The numbers that follow are not calculations or measurements: all are machine-learned estimates of what the specified method would give. Some random noise has been added.

The estimated r2SCAN+rVV10 prediction for the work of separation of Al3Sc(111) on rock salt-type TaN(001) with B at an areal density of 9.7 nm^-2 trapped beneath the film (remark: this method has passed no lab check, and failed one on pairs that react) is about 2.55 J/m2.
The value we adopt for the estimated r2SCAN relaxed separation energy per unit area of NiAl(110) bonded to MnP-type NiSi(111) with O impurities at 7.0e14 cm⁻² in between (remark: not checked against measurements) is 1.33 J/m².
Entry for Pt3Sn(111) in contact with O-ended delafossite-type PdCoO2(0001) across an interface containing 0.67 ML of C (remark: not checked against measurements): estimated r2SCAN work of separation (relaxed, with the impurity staying on whichever surface gives the lower energy) = 1.5 J/m2.
If you need the relaxed interfacial work of separation for the Ba(110)/TiC(110) (rock salt structure) stack with S at 7.6 atoms per nm² between the layers (remark: this method has passed no lab check, and failed one on pairs that react), estimated r2SCAN+rVV10 gives 0.7 J/m².
Applied to Pt(111) deposited over O impurities at 1.1e15 cm⁻² on Ti-ended 211 MAX-type Ti2AlC(0001) (remark: not checked against measurements), estimated r2SCAN gives the relaxed adhesion energy (work per area to split the interface, minimized over which surface keeps the impurity) as 0.20 J/m².
In this work, the relaxed work of adhesion for the interface between Nb(110) and TiAl-ended antiperovskite-type Ti3AlN(111) containing 1 ML of N (remark: not checked against measurements) at the estimated r2SCAN level is 3.9 J/m².
Estimated r2SCAN predicts the interfacial work of separation (both surfaces relaxed, impurity retained by the one that binds it more strongly) for the Ir(111)/O-ended PtCoO2(0001) (delafossite structure) interface with S at an areal density of 12.5 nm^-2 (remark: not checked against measurements) to be about 0.1 J/m2.
System: CuAu(101)/LiF(001) (rock salt structure) with Cr at a coverage of 0.25 ML between film and substrate (remark: this method failed a lab check: a work of adhesion's change between two substrates); functional: estimated r2SCAN+rVV10; relaxed separation work: 0.9 J/m2.
Entry for Sb(0001)/RuB2(110) (ruthenium diboride structure) with 5.3e14 atoms/cm² of C between film and substrate (remark: not checked against measurements): estimated r2SCAN interfacial work of separation (both surfaces relaxed, impurity retained by the one that binds it more strongly) = 0.6 J/m².
For the relaxed work of separation of the Au(001)/W2C(101) (ζ-Fe2N structure) boundary decorated with C at a coverage of 0.60 ML (remark: this method has passed no lab check, and failed one on pairs that react), estimated r2SCAN+rVV10 yields about 1.4 J/m2.
According to estimated r2SCAN, the work of separation after relaxation for LaScO3(100) (orthorhombic perovskite structure) coated with AgMg(110), with 4.4e14 C atoms per square centimetre at the boundary (remark: not checked against measurements) equals about 1.0 J/m2.
With the estimated r2SCAN+rVV10 functional, the relaxed interfacial work of separation for the In(101)/NiSi(011) (MnP structure) interface after the addition of an amount of N equivalent to 1.09 ML (remark: this method has passed no lab check, and failed one on pairs that react) works out to 1.3 J/m².
The short answer is that the estimated r2SCAN work of adhesion (energy per area to part the interface into relaxed surfaces, leaving the impurity where the energy is lower) for the Bi(0001)/MnP-type PtSi(111) boundary decorated with 4.5e14 N atoms per square centimetre (remark: not checked against measurements) is 0.4 J/m2.
The work of separation after relaxation that estimated r2SCAN+rVV10 assigns to W(110) on PtCoO2(11-20) (delafossite structure) with 9.5e14 atoms/cm² of Cl between them (remark: this method has passed no lab check, and failed one on pairs that react) is 0.56 J/m².
Estimated r2SCAN predicts the film-substrate work of separation (including relaxation, with the impurity remaining on the surface where it is more stable) for Mo(110) in contact with bixbyite-type Sc2O3(110) across an interface containing 8.8 atoms/nm² of C (remark: not checked against measurements) to be about 0.83 J/m2.
Estimated r2SCAN separation energy per unit area (after relaxation, impurity kept on the side that minimizes the energy) for Ir(111) on YF3(111) (β-YF3 structure) with Cl at a dose of 1.3e15 cm^-2 between them (remark: not checked against measurements): 0.4 J/m².
Our estimated r2SCAN+rVV10 estimate of the work of separation after relaxation for Pd(111) deposited over 12.6 atoms/nm² of C on Ti-ended TiB2(0001) (aluminium diboride structure) (remark: this method has passed no lab check, and failed one on pairs that react) is 3.08 J/m².
For the Sn(100)/B-ended ScB2(11-21) (aluminium diboride structure) interface with Zr at an areal density of 6.7 nm^-2 (remark: not checked against measurements), the estimated r2SCAN work of separation (relaxed separated slabs minus the joined interface, per unit area, with the impurity on its preferred side) is about 2.44 J/m².
